Task: estimate the ML-HSE06 result for LiLu2MoO6 [P21/c].
Answer: estimated band gap 1.69 eV

Q: What does ML-HSEsol give for Ga17TaBi6S36 [Pm]?
A: The estimated band gap is 1.36 eV.

Q: What does ML-HSE06 give for Cs2CoPb [Cmcm]?
A: The estimated band gap is 0.90 eV.

Q: What does ML-HSE06 give for LiK3MnS4 [P-43m]?
A: The estimated band gap is 0.30 eV.

Q: What does ML-HSE06 give for C28H20Sc2Ir4O20Sr [P-1]?
A: The estimated band gap is 3.41 eV.

Q: What does ML-HSE06 give for KNaThCl6 [P-31c]?
A: The estimated band gap is 6.62 eV.

Task: estimate the ML-HSE06 result for MgCoCu4F16 [R3].
Answer: estimated band gap 2.14 eV

Task: estimate the ML-HSE06 result for Ba3Ti4CrO11 [P21/m].
Answer: estimated band gap 1.36 eV

Task: estimate the ML-HSE06 result for SnBi8Se [R-3m].
Answer: estimated band gap 0.00 eV

Q: What does ML-HSE06 give for Mg3AsN [I4/mcm]?
A: The estimated band gap is 2.14 eV.

Q: What does ML-HSE06 give for Ag2Pb9(P4O13)2(P2O7)2 [P-1]?
A: The estimated band gap is 4.61 eV.

Q: What does ML-HSE06 give for Rb8Ba4HfTi3O16 [P-1]?
A: The estimated band gap is 4.55 eV.